Approximate values from a learned model (not simulated directly)

ZrNbMoZn in No. 99 was studied in ML-r²SCAN, where its real part ε1 of the complex permittivity for 633 nm light equals 5.

Ti3W2MoSi4 in No. 38 was studied in ML-r²SCAN, where its intensity reflection coefficient at 550 nm equals 53 %.

GaNi2Rh6 in No. 12 was studied in ML-r²SCAN, where its spin polarization at EF equals -7 %.

Within ML-r²SCAN, HoSeBr in No. 69 is found to have a TD derived from the average phonon frequency of 227 K.